Estimates for ideal, clean interfaces

Pm-3m YB6(110) on P4/mbm V3B2(110)
functional: ML-predicted r2SCAN+rVV10
work of separation: 4.64 J m⁻²